Machine-learning estimates, not calculations

Pmmn Cu3Al(001) on P63/mmc Ti2GaN(0001)
functional: surrogate r2SCAN+rVV10
work of separation W_sep: 4.27 J/m^2

aluminum(100) on a zinc tin arsenide (110) substrate
functional: surrogate r2SCAN+rVV10
remark: this method failed a lab check: work of separation
work of separation W_sep: 1.13 J/m^2

I41md NbP(001) on P42/mnm TiO2(101)
functional: surrogate r2SCAN+rVV10
remark: this method failed a lab check: work of separation
work of separation W_sep: 2.87 J/m^2

magnesium(0001) on a zinc aluminate (111) substrate
functional: surrogate r2SCAN+rVV10
remark: this method failed a lab check: work of separation
work of separation W_sep: 2.28 J/m^2

Pm-3m PaIr3(110) on P63/mcm Zr5Al3C(10-10)
functional: surrogate r2SCAN+rVV10
work of separation W_sep: 5.01 J/m^2

zirconium disulfide (0001) on a RbHgF3(100) substrate
functional: surrogate r2SCAN+rVV10
work of separation W_sep: 0.41 J/m^2

calcium(110) on a NaMgAs(101) substrate
functional: surrogate r2SCAN+rVV10
remark: this method failed a lab check: work of separation
work of separation W_sep: 1 J/m^2

zinc(0001) on an aluminum nitride (10−10) (wurtzite structure) substrate
functional: surrogate r2SCAN+rVV10
remark: this method failed its lab check
work of separation W_sep: 1.5 J/m^2

vanadium dihydride (111) on a sodium oxide (110) substrate
functional: surrogate r2SCAN+rVV10
remark: this method failed a lab check: work of separation
work of separation W_sep: 0.99 J/m^2

copper monotelluride (001) on a copper(111) substrate
functional: surrogate r2SCAN+rVV10
work of separation W_sep: 1.05 J/m^2

discandium carbide (01-11) on a Co2MnSi(110) substrate
functional: surrogate r2SCAN+rVV10
work of separation W_sep: 2.92 J/m^2

Mo3B2(110) on a nickel germanide (101) substrate
functional: surrogate r2SCAN+rVV10
work of separation W_sep: 4.04 J/m^2

nickel monosilicide (111) on a holmium(0001) substrate
functional: surrogate r2SCAN+rVV10
work of separation W_sep: 3.74 J/m^2

Pm-3m Ti3AlN(100) on Pm-3m SrZrO3(100)
functional: surrogate r2SCAN+rVV10
remark: this method failed a lab check: work of separation
work of separation W_sep: 2.7 J/m^2

lanthanum bismuthide (100) on a calcium fluoride (111) substrate
functional: surrogate r2SCAN+rVV10
remark: this method failed a lab check: work of separation
work of separation W_sep: 0.48 J/m^2

HoHg(111) on an YMg(100) substrate
functional: surrogate r2SCAN+rVV10
work of separation W_sep: 2.35 J/m^2

zinc(0001) on a palladium monotelluride (10-10) substrate
functional: surrogate r2SCAN+rVV10
work of separation W_sep: 0.89 J/m^2

hafnium(0001) on a FeCo(110) substrate
functional: surrogate r2SCAN+rVV10
work of separation W_sep: 4.75 J/m^2

antimony(0001) on a vanadium(100) substrate
functional: surrogate r2SCAN+rVV10
work of separation W_sep: 2.47 J/m^2

nickel subsulfide (10-11) on a titanium carbide (100) substrate
functional: surrogate r2SCAN+rVV10
work of separation W_sep: 1.44 J/m^2

rhodium(III) sulfide (010) on an aluminum antimonide (110) substrate
functional: surrogate r2SCAN+rVV10
work of separation W_sep: 1.67 J/m^2

diyttrium carbide (0001) on a RuAl2(101) substrate
functional: surrogate r2SCAN+rVV10
remark: this method failed a lab check: work of separation
work of separation W_sep: 2.83 J/m^2

calcium fluoride (110) on a Lu2WO6(001) substrate
functional: surrogate r2SCAN+rVV10
work of separation W_sep: 1.83 J/m^2

LaNi2(111) on a tantalum hemicarbide (10-10) substrate
functional: surrogate r2SCAN+rVV10
work of separation W_sep: 4.25 J/m^2